Surrogate-model predictions

We ran ML-estimated r2SCAN+rVV10 on TiGe$_{2}$(010) (Fddd) on Ru(10$\bar{1}$0) (P6$_{3}$/mmc) and found that its work of separation is 4.15 J/m².
When the interface between Sb(0001) and anatase-structured TiO$_{2}$(001) is calculated with ML-estimated r2SCAN+rVV10 (remark: this method failed a lab check: a work of adhesion's change between two substrates), the work of separation is 0.33 J/m².
We ran ML-estimated r2SCAN+rVV10 on Ti$_{2}$O(01$\bar{1}$1) (P$\bar{3}$m1) on SrPd$_{5}$(10$\bar{1}$0) (P6/mmm) and found that its work of separation is 4.12 J/m².
When TaC(100) (Fm$\bar{3}$m) on GeSb$_{2}$Te$_{4}$(0001) (R$\bar{3}$m) is calculated with ML-estimated r2SCAN+rVV10 (remark: this method failed a lab check: work of separation), the work of separation is 0.68 J/m².
We ran ML-estimated r2SCAN+rVV10 on Os(10$\bar{1}$0) (P6$_{3}$/mmc) on BeAl$_{2}$O$_{4}$(100) (Pnma) (remark: this method failed a lab check: work of separation) and found that its work of separation is 2.62 J/m².
When PdCu$_{3}$(100) (Pm$\bar{3}$m) on Sb$_{2}$Te(0001) (P$\bar{3}$m1) is calculated with ML-estimated r2SCAN+rVV10, the work of separation is 1.65 J/m².
We ran ML-estimated r2SCAN+rVV10 on LuRh$_{2}$(111) (Fd$\bar{3}$m) on ScB$_{2}$(11$\bar{2}$0) (P6/mmm) and found that its work of separation is 4.28 J/m².
We ran ML-estimated r2SCAN+rVV10 on Zr$_{3}$Te(110) (I$\bar{4}$) on Os(10$\bar{1}$1) (P6$_{3}$/mmc) and found that its work of separation is 5.44 J/m².
When MoP(10$\bar{1}$0) (P$\bar{6}$m2) on AuI(001) (P4$_{2}$/ncm) is calculated with ML-estimated r2SCAN+rVV10 (remark: this method failed a lab check: work of separation), the work of separation is 0.42 J/m².
We ran ML-estimated r2SCAN+rVV10 on P63/mmc Be(0001) on C2/m In2Si2O7(110) (remark: this method failed a lab check: work of separation) and found that its work of separation is 1.35 J/m².
When Sb(01$\bar{1}$5) (R$\bar{3}$m) on CaUO$_{4}$(01$\bar{1}$2) (R$\bar{3}$m) is calculated with ML-estimated r2SCAN+rVV10 (remark: this method failed a lab check: work of separation), the work of separation is 0.39 J/m².
When Co(0001) (P6$_{3}$/mmc) on WSi$_{2}$(101) (I4/mmm) is calculated with ML-estimated r2SCAN+rVV10, the work of separation is 4.3 J/m².
We ran ML-estimated r2SCAN+rVV10 on I4/mmm MoSi2(001) on Fd-3m Bi2Ir2O7(100) and found that its work of separation is 2.29 J/m².
When FePd(101) (P4/mmm) on PtTe(0001) (R$\bar{3}$m) is calculated with ML-estimated r2SCAN+rVV10, the work of separation is 1.63 J/m².
We ran ML-estimated r2SCAN+rVV10 on AuSn$_{4}$(010) (Ccce) on Ca$_{4}$P$_{2}$O(001) (I4/mmm) (remark: this method failed a lab check: work of separation) and found that its work of separation is 1.18 J/m².
We ran ML-estimated r2SCAN+rVV10 on I4/mmm La2BiO2(103) on Fm-3m ScAs(100) and found that its work of separation is 1.11 J/m².
We ran ML-estimated r2SCAN+rVV10 on AlTi$_{4}$N$_{3}$(0001) (P6$_{3}$/mmc) on TaRu(101) (P4/mmm) and found that its work of separation is 4.9 J/m².
We ran ML-estimated r2SCAN+rVV10 on R32 Ni3Se2(11-20) on P4132 Nb3Al2C(110) and found that its work of separation is 4.36 J/m².
When WN(10$\bar{1}$0) (P$\bar{6}$m2) on CaSnO$_{3}$(10$\bar{1}$4) (R$\bar{3}$) is calculated with ML-estimated r2SCAN+rVV10 (remark: this method failed a lab check: work of separation), the work of separation is 1.18 J/m².
When Pm-3m ErMg(110) on P6322 Ni3N(11-21) is calculated with ML-estimated r2SCAN+rVV10, the work of separation is 3.83 J/m².
When ThGe(100) (Fm$\bar{3}$m) on WN(10$\bar{1}$0) (P$\bar{6}$m2) is calculated with ML-estimated r2SCAN+rVV10, the work of separation is 1.76 J/m².
We ran ML-estimated r2SCAN+rVV10 on Fm-3m NiSi2(110) on Cmc21 SrBi2Ta2O9(100) (remark: this method failed a lab check: work of separation) and found that its work of separation is 1.59 J/m².
We ran ML-estimated r2SCAN+rVV10 on Li(110) (Im$\bar{3}$m) on BaZrO$_{3}$(100) (Pm$\bar{3}$m) (remark: this method failed a lab check: work of separation) and found that its work of separation is 1.12 J/m².
We ran ML-estimated r2SCAN+rVV10 on LiTl(110) (Pm$\bar{3}$m) on Y$_{2}$BiO$_{2}$(001) (I4/mmm) and found that its work of separation is 1.65 J/m².
When TiSi$_{2}$(010) (Cmcm) on Ta$_{4}$N$_{5}$(100) (I4/m) is calculated with ML-estimated r2SCAN+rVV10, the work of separation is 3.36 J/m².
When I4/mcm Co2B(101) on Pm-3m MgAu(111) is calculated with ML-estimated r2SCAN+rVV10, the work of separation is 2.65 J/m².
When Ni$_{3}$Sn$_{4}$(100) (C2/m) on ThOSe(001) (P4/nmm) is calculated with ML-estimated r2SCAN+rVV10 (remark: this method failed a lab check: work of separation), the work of separation is 1.25 J/m².
We ran ML-estimated r2SCAN+rVV10 on I4/mcm Ni2B(101) on Fm-3m NdSb(100) and found that its work of separation is 2.48 J/m².
When NiSb(0001) (P6$_{3}$/mmc) on V$_{2}$AlC(0001) (P6$_{3}$/mmc) is calculated with ML-estimated r2SCAN+rVV10, the work of separation is 4.38 J/m².
When the interface between Ir(111) and ZnO(11$\bar{2}$0) is calculated with ML-estimated r2SCAN+rVV10 (remark: this method failed a lab check: a work of adhesion's change between two substrates), the work of separation is 1.53 J/m².
We ran ML-estimated r2SCAN+rVV10 on Li$_{3}$P(10$\bar{1}$0) (P6$_{3}$/mmc) on GeS(100) (Pnma) and found that its work of separation is 0.53 J/m².
When Ca(001) on Sc-ended ScB2(0001) (aluminium diboride structure) is calculated with ML-estimated r2SCAN+rVV10 (remark: this method has passed no lab check, and failed one on pairs that react), the work of separation is 1.5 J/m².